These calculated values have been blurred a little, so none is exact.

The approximate r2SCAN (Ansatz, on a learned potential's structure, mesh ang: 45) functional places the segregation energy normalized by the number of defects for a Σ19(116) grain boundary in Rh with H in hole 1 and S in hole 3 and H for its roomy atom and P for its tight atom at -0.71 eV.
Based on approximate r2SCAN with HSE06 band edges, the n-type Schottky barrier height for the N-terminated diamond(111)/NiAl interface (remark: this method failed its lab check) is estimated at about 0.66 eV.
If you need the metastable transition level ε(+3/+2) measured from the VBM for As on N's site next to C on Ga's site in wurtzite GaN (P63mc) (remark: As_N–C_Ga can rearrange into a lower defect), approximate HSE06 hybrid DFT gives about 0.79 eV.
For a system consisting of wide sample 2 of an amorphous Ti₀.₅₀Si₀.₅₀ contact on Si with Se at interstitial site 3 of the film (neighbours: 1 Ti, 6 Si), the approximate r2SCAN (VASP, relaxed) segregation energy with respect to a bulk site is -2.0 eV.
We consider Σ9(114) Mo with O_i at both GB sites 1 and 3, for which the approximate r2SCAN (VASP, on a learned potential's structure, cutoff ev: 450, mesh ang: 32, semicore: True) segregation energy normalized by the number of defects is about -2.6 eV.
Evaluating the migration barrier for 3D percolation for Ga-vacancy-assisted migration of Ga-site Mg in GaSb (F4̄3m, #216, zinc-blende, q=-4) (remark: The guest and the vacancy have formal charges of one sign, so they may repel, and be kept together only by the definition; In r2SCAN a form with the empty site further from the guest, or the host further rearranged, lies up to 0.1 eV below the lowest compact form; The r2SCAN search in 128 sites also met a path whose top is at only about 1.6 eV) with approximate HSE06 hybrid DFT gives about 1.87 eV.
Property: highest solute-jump saddle-point energy Esp; system: Ti-vacancy-assisted migration of Ti-site vanadium in TiN (Fm3̄m, #225, rock-salt); approximate r2SCAN meta-GGA value: about 3.83 eV.
Entry for Ta on Zr's site next to a vacancy of O in monoclinic ZrO2 (P21/c): approximate r2SCAN meta-GGA ΔE relative to the closest pair (lowest found, q = +3, d = 4.81 Å) = about -0.5 eV.
Using approximate HSE06 hybrid DFT, we find that the binding energy for neutral defects (positive means attraction) for interstitial F next to interstitial H in α-quartz SiO2 (P3221) (remark: F_i can rearrange into a lower defect) is about 5.91 eV.
Note on a vertical MoₓW₁₋ₓS₂ (x = 0.25)/MoTe₂ heterostructure of monolayers (remark: this method failed a lab check: barrier for holes): VBO (MoTe₂ − Mo₀.₂₅W₀.₇₅S₂) with approximate r2SCAN+rVV10 with HSE06 band edges is about 0.6 eV.
Turning to a vertical PtTe₂/PtSeS heterostructure of monolayers (remark: unreliable, as it has next to no gap; this method failed a lab check: barrier for holes), the approximate r2SCAN+rVV10 with HSE06 band edges VBO (PtSeS − PtTe₂) amounts to about -1.50 eV.
Using approximate r2SCAN+rVV10 with HSE06 band edges, we find that the CBO (MgBe₂N₂ − B₆P) for P-3m1 MgBe2N2(0001) on R-3m B6P(0001) is -1.73 eV.
For GaAs₁₋ₓSbₓ (x = 0.4375)/InₓGa₁₋ₓAs (x = 0.375) on a (110) InP substrate, the VBO (GaAs₀.₅₆₂₅Sb₀.₄₃₇₅ − In₀.₃₇₅Ga₀.₆₂₅As) at the approximate HSE06 + spin-orbit coupling level of theory is 0.5 eV.
Approximate r2SCAN meta-GGA | a Σ3(111) grain boundary in Ir with Cl for its roomy atom, in a 2-fold cell | segregation energy normalized by the number of defects | about -1.7 eV
Our approximate HSE06 hybrid DFT estimate of the ΔE for solute transfer (bulk GaAs → bulk In₀.₅Ga₀.₅P) for C in place of As or P at the interface of In0.5Ga0.5P on GaAs(001) (1.56×10¹⁴ per cm²) is 0.3 eV.
